Machine-learning estimates, not calculations

Q: What does ML-predicted HSE06 give for the Mn_Hf-N_i pair in monoclinic HfO2 (remark: shallow levels aren't counted)?
A: The transition level above valence band (0/-1) is 2.87 eV.

Task: estimate the ML-predicted HSE06 result for Ti on the C sublattice adjacent to substitutional C on the Si site in 4H-SiC.
Answer: Fermi-level-dependent binding energy at mid-gap 1.77 eV

Q: What does ML-estimated r2SCAN give for interstitial Mn atoms [+4] in In2O3 (Ia-3) (bixbyite)?
A: The long-range migration barrier is 1.33 eV.

Q: What does ML-estimated HSE06 give for the Te_Si-Cr_i pair in silicon?
A: The neutral-state association energy is 0.75 eV.

Q: What does surrogate HSE06 give for the Ge_Hf-F_i complex in HfZrO4 (Pc) (an ordered alloy) (remark: shallow levels aren't counted)?
A: The E(+2/+1) − E_VBM is 0.46 eV.

Task: estimate the surrogate HSE06 result for a nearest-neighbor pair of O replacing a Sn atom and substitutional Br on the O sublattice in rutile SnO2 (remark: shallow levels aren't counted).
Answer: thermodynamic charge transition level (+3/+2) from the valence band 0.52 eV

Task: estimate the ML-estimated HSE06 result for an interstitial C atom directly beside the Ga monovacancy in wurtzite GaN.
Answer: binding energy of the pair in charge state +1 5.11 eV

Task: estimate the estimated r2SCAN result for the interstitial Ru atom, q = 0 in ZnO (wurtzite).
Answer: migration barrier 1.18 eV

Task: estimate the ML-estimated HSE06 result for Ti substituting for Ga and Si occupying one O site side by side in beta-Ga2O3 (C2/m).
Answer: binding energy at E_F = the host's own trapped hole's level -1.19 eV

Q: What does surrogate HSE06 give for the Ba_Be-Si_Be complex in wurtzite BeO (P63mc)?
A: The reaction energy gain for Ba_Be(-2) + Si_Be(-2) → Ba_Be–Si_Be(-4) is 0.75 eV.